Estimated by a model fitted to DFT

We ran estimated HSE on the phosphorus-rhenium pair (PC–ReC) in 3C-silicon carbide and found that its pairing energy for Fermi energy at the valence band edge (energy released on pairing) is -1.23 eV. When the tin-iron pair (Sn(Si)–Fe(i)) in diamond cubic silicon is calculated with ML-predicted HSE, the pairing energy for Sn(Si) (q = 0) + Fe(i) (q = +1) -> (Sn(Si)–Fe(i)) (q = +1) (energy released on pairing) is 0.04 eV. We ran ML-HSE on B on In's site next to a vacancy of P in zinc-blende InP (F-43m) and found that its pairing energy for B(In) (q = 0) + v(P) (q = +1) -> (B(In)–v(P)) (q = +1) (energy released on pairing) is 0.3 eV. We ran ML-estimated HSE on As on O's site next to F on O's site in monoclinic ZrO2 (P21/c) and found that its pairing energy for As(O) (q = +1) + F(O) (q = +1) -> (As(O)–F(O)) (q = +2) (energy released on pairing) is 0.17 eV. When Au on Ge's site next to interstitial F in diamond-cubic Ge (Fd-3m) is calculated with ML-estimated HSE, the pairing energy for Au(Ge) (q = 0) + F(i) (q = -1) -> (Au(Ge)–F(i)) (q = -1) (energy released on pairing) is 0.46 eV. When the hafnium-manganese pair (HfAl–MnAl) in 2H-aluminum nitride is calculated with ML-predicted HSE, the pairing energy for Hf(Al) (q = +1) + Mn(Al) (q = -1) -> (Hf(Al)–Mn(Al)) (q = 0) (energy released on pairing) is 0.75 eV. We ran ML-predicted HSE on the zirconium-nitrogen pair (Zr(Ga)–N(i)) in wurtzite gallium(III) nitride (#186) and found that its pairing energy for Zr(Ga) (q = +1) + N(i) (q = +1) -> (Zr(Ga)–N(i)) (q = +2) (energy released on pairing) is -0.47 eV. When the calcium-niobium pair (CaAl–NbAl) in sapphire (aluminium oxide) is calculated with ML-estimated HSE, the pairing energy for Ca(Al) (q = 0) + Nb(Al) (q = +2) -> (Ca(Al)–Nb(Al)) (q = +2) (energy released on pairing) is 0.46 eV. When the aluminum-boron pair (AlSi–BGe) in zincblende Si0.5Ge0.5 (#216) (an ordered alloy) is calculated with ML-predicted HSE, the pairing energy for Fermi energy at mid-gap (energy released on pairing) is -0.31 eV. We ran ML-HSE on the iron-gallium pair (FeZr–GaHf) in ordered Hf0.5Zr0.5O2 (#7) (an ordered alloy) and found that its pairing energy for Fe(Zr) (q = -2) + Ga(Hf) (q = -1) -> (Fe(Zr)–Ga(Hf)) (q = -3) (energy released on pairing) is -0.11 eV. When the sulfur-zinc pair (SO–ZnSc) in cubic scandium(III) oxide is calculated with ML-estimated HSE, the pairing energy for neutral pair from neutral constituents (energy released on pairing) is 1.93 eV. We ran ML-estimated HSE on Ta on Mo's site next to Y on Mo's site in 2H-MoS2 (P63/mmc) and found that its pairing energy for Fermi energy at mid-gap (energy released on pairing) is -0.54 eV. When the gallium-cobalt pair (Ga(Mg)–Co(i)) in periclase (magnesia) is calculated with ML-HSE, the pairing energy for Fermi energy at the valence band edge (energy released on pairing) is -1.12 eV. When Ca on Hf's site next to Na on Hf's site in monoclinic HfO2 (P21/c) is calculated with ML-estimated HSE, the pairing energy for Ca(Hf) (q = -2) + Na(Hf) (q = -1) -> (Ca(Hf)–Na(Hf)) (q = -3) (energy released on pairing) is 0.48 eV. We ran ML-HSE on the indium-manganese pair (InZn–MnZn) in wurtzite zinc(II) oxide (#186) and found that its pairing energy for In(Zn) (q = +1) + Mn(Zn) (q = +1) -> (In(Zn)–Mn(Zn)) (q = +2) (energy released on pairing) is -0.38 eV. When the phosphorus-copper pair (P(B)–Cu(i)) in hexagonal boron nitride is calculated with surrogate HSE, the pairing energy for P(B) (q = +2) + Cu(i) (q = +1) -> (P(B)–Cu(i)) (q = +3) (energy released on pairing) is -1.82 eV. When the iodine-strontium pair (IO–SrLa) in rhombohedral lanthanum aluminum oxide is calculated with estimated HSE, the pairing energy for I(O) (q = +3) + Sr(La) (q = -1) -> (I(O)–Sr(La)) (q = +2) (energy released on pairing) is 0.74 eV.